Machine-learning estimates, not calculations

monoclinic HfO2 [P21/c], complex of one Sr atom in place of a host Hf atom and Mn substituting for Hf at nearest-neighbour separation by ML-estimated HSE06 (remark: shallow levels aren't counted) → thermodynamic charge transition level (-4/-5) from the valence band 5.6 eV